Estimated by a model fitted to DFT

ML-r2SCAN+rVV10 predicts that RuO2(100)/CdF2(111) (remark: this method failed a lab check: work of separation) has a work of separation of 0.95 J/m2.
ML-r2SCAN+rVV10 gives VH2(111)/LuIr2(110) a work of separation of 3.41 J/m2.
ML-r2SCAN+rVV10 predicts that CoGa(111)/trigonal La2O3(01-11) (remark: this method failed a lab check: work of separation) has a work of separation of 1.78 J/m2.
ML-r2SCAN+rVV10 gives HfRu(100)/Hf2Si(001) a work of separation of 5.82 J/m2.
ML-r2SCAN+rVV10 gives Mo3Ge(100)/Ni3Si(100) a work of separation of 5.02 J/m2.
ML-r2SCAN+rVV10 predicts that GdGaO3(100)/K2O(110) has a work of separation of 1.45 J/m2.
ML-r2SCAN+rVV10 gives Pm-3m HfRu(110) on I41/amd Mo2N(100) a work of separation of 3.83 J/m2.
ML-r2SCAN+rVV10 gives HoHg(111)/CdTe(111)A (remark: this method failed a lab check: work of separation) a work of separation of 1.77 J/m2.
ML-r2SCAN+rVV10 gives FeCo(110)/Pd7Se2(001) a work of separation of 2.92 J/m2.
ML-r2SCAN+rVV10 predicts that Pt2Ge(10-10)/TiO2(100) [P42/mnm] (remark: this method failed a lab check: work of separation) has a work of separation of 0.62 J/m2.
ML-r2SCAN+rVV10 gives YZn(110)/NdZn(111) a work of separation of 2.21 J/m2.
ML-r2SCAN+rVV10 gives CoSi2(110)/TmOI(001) (remark: this method failed a lab check: work of separation) a work of separation of 0.35 J/m2.